ML-r²SCAN+U and HSE06 predicts that monoclinic yttrium calcium fluoride (YCaF5) (space group C2/c) has a birefringence of 0.03.
ML-PBE0 predicts that CsLiBr2 (space group P3121) has a net magnetic moment of 0.00 μB per atom.
ML-r²SCAN+U gives monoclinic strontium nickel platinum oxide (SrNi5PtO10) (space group C2/m) a Young's modulus of 160 GPa.
ML-r2SCAN meta-GGA predicts that trigonal Ca3Ga3TaGe2O14 (space group P321) has a transverse sound speed of 2.7 km/s.
ML-r²SCAN + SOC predicts that triclinic sodium silver rhenium oxide (NaAgRe2O8) (space group P1) has a conduction spin splitting of 14 meV.
ML-r²SCAN+U gives triclinic CuW2(PO4)2 (space group P-1) a Curie Weiss temperature of -54 K.
ML-r2SCAN meta-GGA gives tetragonal Li9Ca2Fe9Rh4 intermetallic (space group P4mm) a resistivity times mean free path of 25 ×10⁻¹⁶ Ω m².
ML-r2SCAN meta-GGA gives trigonal Ca5Y4Ge10Ru6C5 (space group P31m) a reflectance (650 nm) of 46 %.